# Predictions of a model fitted to DFT (not simulated directly)

At the ML-DFT-HSE06 level, trigonal K3VP2O8 in P-3m1, No. 164 shows a predicted E_gap of 3.0 eV.
According to ML-r²SCAN+rVV10, Li(110)/ZnWO4(010) (remark: this method failed a lab check) has an interface separation energy of 1.6 J m-2.
According to ML-r²SCAN with HSE06 band edges, a ZrPt3/AlN(10-10) Schottky contact (remark: this method failed a lab check) has a Schottky barrier Φn of 3.0 eV.
At the ML-r²SCANh level, orthorhombic Zn3Be2Na10H10O5 in Cmc21, No. 36 shows an ε∞ of 2.8.
According to ML-HSE06 + SOC, AlAs/AlAs1−xSbx (x = 0.625) grown on InAs(001) (remark: this method failed a lab check) has an electron barrier from the first layer into the second layer of 0.4 eV.
At the ML-r²SCAN+rVV10 level, the PdS2 monolayer/Cu(111) interface shows an ideal work of separation (unrelaxed) of 1.3 J m-2.
According to ML-DFT-r2SCAN, rhombohedral Nb2CrB2Mo2W in R3m, No. 160 has a Drude plasma energy ħΩ_p of 3.4 eV.
According to ML-PBEsol + SOC, TaGe6Te12 in Cmcm has an intrinsic resistivity at 300 K of 127 micro-ohm cm.
According to an ML model of the study of adsorption in HSE06 (starting from r²SCAN's structures), triclinic MgS2O7 (-113) in P-1, No. 2 has a H adsorption energy (HSE06) of 1.3 eV.
At the ML-DFT-r2SCAN level, orthorhombic UBa3N4 in Fmm2, No. 42 shows a me* of 3 m_e.
At the ML-DFT-r2SCAN level, BaCuMgVSe4 in Cmc21 shows a predicted E_gap of 0.1 eV.
At the ML-r²SCAN+rVV10 level, cubic LaMg(100) on a hexagonal CaIn2P2(0001) substrate, fit 3 (remark: this method failed a lab check) shows a work of separation per unit area of 2.5 J m-2.
At the ML-DFT-r2SCAN level, triclinic NbNpNa2N4 in P-1, No. 2 shows an effective mass of holes of 6 m_e.
At the ML-DFT-r2SCAN level, the HfTa/amorphous ZrO2 interface (remark: a learned potential made the glass) shows a work of separation W_sep without relaxation of 4.2 J m-2.
At the ML-DFT-HSE06 level, interstitial H in Zn3Mo2O9 in P21/m (remark: further charges may be stable) shows a (1+/0) level relative to the valence band maximum of 3.3 eV.
According to ML-DFT-r2SCAN, rhombohedral Sn8Ti13N7 (10-14) in R-3m, No. 166 has an energy of hydrogen adsorption with the regularized-restored SCAN (r²SCAN) functional of -0.4 eV.
At the ML-RPBE level, tetragonal IrCoTiGe (100) in I-4m2, No. 119 shows a RPBE ΔE_ads(*Cl) of -1.6 eV.
At the ML-r²SCAN on a learned potential's paths level, Mg migration by the vacancy mechanism in Sr3Mg5Cu4 in Fm-3m (path: the easiest) shows a migration energy ΔEm of 0.6 eV.
According to ML-DFT-r2SCAN, Ti at infinite dilution in hexagonal Rh in P63/mmc, No. 194 has a solution enthalpy referenced to the pure solute element of -2.7 eV.
According to ML-r²SCAN+rVV10, melt-quenched amorphous Ge14Se38S48 (at.%) (remark: a learned potential made the glass) has a formation energy of 0.0 eV per atom.
At the ML-r²SCAN on a learned potential's paths level, Sc migration by the vacancy mechanism in Sc2ZrSnO6 in P1 (charge: 3, path: the easiest) shows a migration energy ΔEm of 2.2 eV.
According to ML-r²SCAN+rVV10 with HSE06 band edges, the PtS2 monolayer/ZrSiSe interface (remark: this method failed a lab check) has a Schottky barrier Φn of 0.8 eV.
At the ML-HSE06 + SOC level, Ge/GaAs1−xPx (x = 0.5625) grown on Si0.5Ge0.5(110) (remark: this method failed a lab check) shows an electron barrier from the first layer into the second layer of 0.3 eV.
According to ML-r²SCAN+rVV10, the (311) surface of Lu2TiSrS6 in Fdd2 has a surface energy σ of 0.7 J m-2.
According to ML-DFT-r2SCAN, monoclinic Rh3PtCaLiS8 in P21/c, No. 14 has an ε∞ (r2SCAN) of 12.
According to ML-r²SCAN+rVV10, amorphous Ta62Al24Ga14 oxide (remark: a learned potential made the glass) has an elastic modulus of 97 GPa.
According to ML-DFT-r2SCAN, monoclinic K3C6O2N8H in C2/c, No. 15 has an effective mass of holes of 19 m_e.
At the ML-r²SCAN+rVV10 with HSE06 band edges level, a tetragonal FeNi(101)/tetragonal BaCu2O2(100) Schottky contact (remark: this method failed a lab check) shows a Schottky barrier Φn of 1.0 eV.
At the ML model of a dielectric-dependent hybrid + SOC level, La0.5Bi0.5Ga0.5In0.5O3/K0.5Na0.5NbO3 on GdScO3(001) (remark: this method failed a lab check) shows an electron barrier from the first layer into the second layer of -1.6 eV.
According to ML-DFT-r2SCAN, a RhSn/4H-SiC(000-1) Schottky contact has an interface energy of 1.3 J m-2.
At the ML-DFT-r2SCAN level, La2Rh5Cu5 in P-3 shows an E_form of -0.3 eV per atom.
At the ML-r²SCAN+rVV10 level, orthorhombic ordered AgTe0.5S0.5 (221) in Cmc21, No. 36 shows a surface energy σ of 0.4 J m-2.